crystal & symmetry & case & functional & remark & result \\
\hline
NbTi$_2$Ge$_2$ & #127 & - & ML-DFT-r2SCAN & - & estimated band gap 0.0 eV \\
TiIn$_3$Mg$_2$S$_8$ & #166 & - & ML-DFT-r2SCAN & - & effective hole mass 8 m0 \\
In$_3$AuSr & #107 & - & ML-DFT-r2SCAN & - & B$_0$ 55 GPa \\
Ti$_2$In$_2$O$_7$ & #12 & Ti self-interstitial & ML-DD-RSH-CAM & further charges may be stable & (+1/0) defect level above the top of the valence band 5.4 eV \\
Ag$_3$Te$_4$Cl & #5 & (110) surface plane & ML-DFT-r2SCAN & - & specific surface energy 0.2 J/m² \\
54.3HfO$_2$–23.5La$_2$O$_3$–22.2TiO$_2$ glass (mol%) & - & - & ML-DFT-r2SCAN & a learned potential made the glass & static relative permittivity 22 \\
Co$_6$BaAsP$_3$ & #12 & - & ML-DFT-PBEsol & - & shear modulus of elasticity 76 GPa \\
Dy$_5$Al$_6$Sn$_4$Ge$_4$Pb$_6$ & #164 & - & ML-DFT-r2SCAN & - & B$_0$ 58 GPa \\
Sn$_3$Ag$_5$Ni$_2$Ti$_6$Mg$_8$ & #12 & - & ML-DFT-r2SCAN & - & shear modulus of elasticity 40 GPa \\
AgSnF$_4$ & #140 & - & ML-DFT-HSE06 & - & enthalpy of formation -2.0 eV/atom \\
R-3c AlF3(01-12) on R3m GeTe(11-20) & - & - & ML-r²SCAN+rVV10 with HSE06 band edges & - & valence band step from the substrate to the film -7.2 eV \\
ZnCuS$_2$ & #160 & (11$\bar{2}$0) surface plane & ML-DFT-r2SCAN & - & electron work function 5.8 eV \\
1L h-BN in contact with Fe(100) & - & - & ML-r²SCAN+rVV10 & - & unrelaxed separation energy per unit area 0.8 J/m² \\
P63/mmc NbSe2(0001) on R-3c NdAlO3(11-20), fit 3 & - & - & ML-r²SCAN+rVV10 with HSE06 band edges & this method failed a lab check; 4f levels left out & electron barrier height 3.5 eV \\
36.3Al$_2$O$_3$–21.8In$_2$O$_3$–38.7SiO$_2$–3.2B$_2$O$_3$ glass (mol%) & - & - & ML-r²SCAN with HSE06's shift & a learned potential made the glass; this method failed a lab check & estimated E$_g$ (Tauc) 4.0 eV \\
ZnAl2SnSb4 & P-42m & - & ML-DFT-r2SCAN & - & static dielectric constant κ 15 \\